# ML estimates for possibly hypothetical materials (not first-principles results)

tetragonal Ga12Nb3La27C8 [P-4m2] was studied in ML-DFT-PBEsol, where its bulk modulus equals 57 GPa.
Within ML-DFT-r2SCAN, Nd3TcO7 [Cmcm] is found to have a bulk modulus of 147 GPa.
Within ML-DFT-r2SCAN, trigonal Ti5N6 [P3] is found to have a bulk modulus of 243 GPa.
Within ML-DFT-r2SCAN, Y4Ru2O9 [P-3m1] is found to have a bulk modulus of 172 GPa.